A fitted model's guesses for real and hypothetical materials (not simulated directly)

[ML-r2SCAN meta-GGA] Ga4Co4Sr3 in #217: shear modulus G = 40 GPa
[ML-r²SCAN+rVV10] SnAl2OCl6 in #146: shear modulus G = 7 GPa
[ML-r²SCAN+U+rVV10] Pb6Cr12O27Cl4F2 in #5: shear modulus G = 36 GPa
[ML-r2SCAN meta-GGA] Mo2GaB2 in Cmmm: shear modulus G = 129 GPa
[ML-r2SCAN meta-GGA] GaNbB24O6 in #164: shear modulus G = 150 GPa
[ML-r2SCAN meta-GGA] Zn2YCo in #6: shear modulus G = 35 GPa
[ML-r2SCAN meta-GGA] Pd2La2Ge in #71: shear modulus G = 26 GPa
[ML-r2SCAN meta-GGA] Fe8Ta3Rh in #156: shear modulus G = 100 GPa
[ML-r2SCAN meta-GGA] Au12CuPd3 in #123: shear modulus G = 28 GPa
[ML-r2SCAN meta-GGA] Al27As26N in #1: shear modulus G = 46 GPa
[ML-r2SCAN meta-GGA] Ba7Na26SrO34 in P-1: shear modulus G = 32 GPa
[ML-r2SCAN meta-GGA] HfPd6Au2 in C2/m: shear modulus G = 58 GPa